Output of a DFT surrogate for possibly hypothetical materials.

amorphous Ge17La65S18 was studied in ML-r²SCAN+rVV10 (remark: a learned potential made the glass), where its mass per unit volume equals 5.99 g/cm³.
Within ML-r²SCAN, Li₆Nb₂VGaO₁₄ [No. 82] is found to have a CBM effective mass of 5.6 m_0.
Mo₃CoAl₂C₂ [No. 156] was studied in ML-r²SCAN, where its predicted bandgap energy equals 0.00 eV.
LiSr2IO6 [Fm-3m] was studied in ML-r²SCAN, where its CBM effective mass equals 0.57 m_0.
Within ML-r²SCAN+rVV10 with HSE06 band edges, a film of HfSi₂(010) on InSb(110) (remark: this method failed a lab check) is found to have a Φ_Bn of -0.13 eV.
Within ML-HSE06+SOC, a GaAs/In₀.₄₃₇₅Ga₀.₅₆₂₅As₀.₈₁₂₅P₀.₁₈₇₅ heterostructure, (001) orientation, at the in-plane lattice constant of GaP₀.₅Sb₀.₅ (remark: this method failed a lab check) is found to have a valence band offset (first layer relative to the second layer) of 0.12 eV.
ZnTeO₄ [No. 216] was studied in ML-HSE06, where its predicted bandgap energy equals 4.08 eV.
Within ML-r²SCAN+rVV10, ScTaO₄(110) deposited on Ge(110) (remark: this method failed a lab check) is found to have an ideal work of separation of 0.78 J m⁻².
Within ML-r²SCAN+rVV10, amorphous H60La25Ti15 oxide (remark: a learned potential made the glass) is found to have a modulus of elasticity in tension of 70 GPa.
Mn₈InSi₇N₁₆ [No. 81] was studied in ML-r²SCAN, where its modulus of rigidity equals 90 GPa.
Ti₂V₄C₅ [No. 10] was studied in ML-r²SCAN, quasi-harmonic to first order, where its mean linear thermal expansion coefficient at 300 K from r2SCAN equals 5.9 ppm/K.
Within ML-r²SCAN+rVV10, Sc₃Se₅ [No. 5] is found to have a CBM effective mass of 0.76 m_0.